Task: estimate the ML-r²SCAN+rVV10 with HSE06 band edges result for a film of In(101) on BiGaO₃(001), lattice match 3 (remark: this method failed a lab check).
Answer: electron barrier 0.29 eV

Q: What does ML-r²SCAN+rVV10 with HSE06 band edges give for monolayer ZrS3 on IrO2(110) (remark: this method failed a lab check)?
A: The electron barrier is 0.75 eV.

Task: estimate the ML model of a dielectric-dependent hybrid+SOC result for the CaSnO₃/PbZr₀.₂₅Sn₀.₇₅O₃ heterojunction, strained to Ca₀.₅Pb₀.₅HfO₃ (001) (remark: this method failed a lab check).
Answer: hole barrier from the first layer into the second -1.27 eV

Task: estimate the ML-HSE result for Sc2SnO5 [P21/c].
Answer: electronic permittivity 3.93

Q: What does ML-r²SCAN give for CeHf7O16 [Fm-3m] (at 300 K)?
A: The isotopically pure lattice thermal conductivity is 5.7 W/(m K).

Task: estimate the ML-r²SCAN+rVV10 result for the cubic MgRuIn(210) surface [#216].
Answer: surface energy 1.32 J/m²

Q: What does ML-RPBE give for the trigonal Li₂Ag₂S₂O₃(011̄2) surface [#156]?
A: The adsorption energy of OH by RPBE is 0.66 eV.

Q: What does ML-r²SCAN+rVV10 give for monoclinic HgZn₂Te₂Se [#12] (temperature: 300)?
A: The mean lattice thermal conductivity with one isotope of each element at 300 K by the Boltzmann equation in r2SCAN is 1.32 W/(m K).

Q: What does ML-r²SCAN+rVV10 with HSE06 band edges give for LiAlGe(110) deposited on CsAuCl₃(112)?
A: The valence offset (film less substrate) is 0.93 eV.

Task: estimate the ML-r²SCAN result for monoclinic ordered Rb₁.₅K₀.₅O [#12] (T = 300 K).
Answer: isotopically pure lattice thermal conductivity 0.96 W/(m K)

Task: estimate the ML-r²SCAN result for orthorhombic Ni₂GeP [#61].
Answer: plasma frequency 3.66 eV

Q: What does ML-r²SCAN+U give for Si and Zr on each other's sites in Ba2ZrSi2O8 [P4bm] (charge: 0)?
A: The energy to exchange two nearby atoms is 2.98 eV.

Q: What does ML-r²SCAN+rVV10 give for amorphous Al₃₂Mg₉.₆Ba₂.₂O₄₈.₉N₇.₃ (remark: a learned potential made the glass)?
A: The formation energy is -2.90 eV/atom.

Task: estimate the ML-r²SCAN result for a neutral Se monovacancy (V_Se) in triclinic Na₃CuW₂Mo₄Se₈ [#2] (at the Se-rich extreme).
Answer: formation energy 3.31 eV

Q: What does ML-r²SCAN give for tetragonal LiPd₅Cu₂ [#139]?
A: The shear modulus is 47.4 GPa.

Q: What does ML-r²SCAN give for amorphous Co54Zr14Ta27Cu5 (remark: a learned potential made the glass)?
A: The formation energy is 0.00 eV/atom.

Q: What does an ML model of a dielectric-dependent hybrid+SOC give for the β-(In₀.₁₂₅Ga₀.₈₇₅)₂O₃/β-Al₁.₂₅In₀.₂₅Ga₀.₅O₃ heterojunction, strained to β-Al₀.₅Ga₁.₅O₃ (2̄01) (remark: this method failed a lab check)?
A: The hole barrier from the first layer into the second is 0.28 eV.

Task: estimate the ML-r²SCAN result for monoclinic Mg₂Sn₅Se₁₂ [#10].
Answer: estimated band gap 0.53 eV

Q: What does ML-r²SCAN+rVV10 give for a neutral Te monovacancy (V_Te) in triclinic Sr₅Ca₁₁Sb₂TeSe₁₂ [#2] (at the Te-rich extreme)?
A: The formation energy is 4.46 eV.

Q: What does ML-r²SCAN+rVV10 give for amorphous Zr62Ti21Nb17 oxide (remark: a learned potential made the glass)?
A: The density is 5.10 g/cm³.

Task: estimate the ML-r²SCAN result for tetragonal ordered Mg₁.₅Zn₀.₅Au [#123].
Answer: plasma frequency 8.09 eV

Q: What does ML-r²SCAN give for tetragonal FePd₂Ru [#123]?
A: The plasma frequency is 5.22 eV.

Q: What does ML-HSE give for Tl3BiSe3 [P21/m]?
A: The estimated band gap is 0.81 eV.

Task: estimate the ML-r²SCAN+rVV10 result for the (100) surface of Ca15Cr2Te3Se16 [I-4m2].
Answer: surface energy 0.55 J/m²